Estimates for ideal, clean interfaces

Task: estimate the surrogate r2SCAN+rVV10 result for a cubic CoSi₂(111)/trigonal La₂O₃(0001) stack (remark: this method failed a lab check: work of separation).
Answer: work of separation 1.97 J/m²

Q: What does surrogate r2SCAN+rVV10 give for the N-terminated Ti₃AlN(001)/Sc(0001) interface (remark: this method has passed no lab check, and failed one on pairs that react)?
A: The work of separation is 3.11 J/m².